Surrogate-model predictions

| Crystal | Functional | Remark | Work of separation [J m⁻²] |
|---|---|---|---|
| cubic Ni₃Ge(111) on a cubic germanium telluride (111) substrate | surrogate r2SCAN+rVV10 | this method failed a lab check: work of separation | 1.6 |
| cubic lanthanum tristannide (100) on an orthorhombic palladium monogermanide (101) substrate | surrogate r2SCAN+rVV10 | - | 2 |